Surrogate-model predictions

wurtzite-derived Mg2PN3 (100)/orthorhombic SiS2 (100) interface by estimated r²SCAN+rVV10 -> work of separation 0.3 J/m²
full-Heusler Co2FeAl (111)/cubic CaO (100) interface by estimated r²SCAN+rVV10 (remark: this method failed a lab check: work of separation) -> work of separation 1.5 J/m²
orthorhombic LaRhO3 (001)/tetragonal BaTiO3 (110) interface by estimated r²SCAN+rVV10 -> work of separation 2.9 J/m²
interface between Pd (111) and CrB-structured VB (101) by estimated r²SCAN+rVV10 (remark: this method has passed no lab check, and failed one on pairs that react) -> work of separation 4.1 J/m²
D019 Ti3Al (0001)/cubic ScPd3 (111) interface by estimated r²SCAN+rVV10 -> work of separation 4.3 J/m²
B2 NdHg (110)/α-CaF2 (111) interface by estimated r²SCAN+rVV10 (remark: this method failed a lab check: work of separation) -> work of separation 0.5 J/m²